Surrogate-model predictions

crystal	space group	case	theory	result
monoclinic HfO2	P21/c	Ti on Hf's site next to interstitial Cu	estimated HSE06	stabilization energy of the pair in Ti_Hf(-1) + Cu_i(+1) → Ti_Hf–Cu_i(0) 0.8 eV
alpha-Al2O3	R-3c	rhenium replacing an aluminum atom paired with titanium at an aluminum site	ML-HSE06	binding energy associated with Re_Al(0) + Ti_Al(0) → Re_Al–Ti_Al(0) 0.54 eV
β-Ga2O3	-	first-neighbour pair formed by the Ta-on-Ga substitution and the Fe_Ga substitutional defect	ML-HSE06	binding energy (positive if they attract) (Fe_Ga(0) + Ta_Ga(+1) → Fe_Ga–Ta_Ga(+1)) 0.56 eV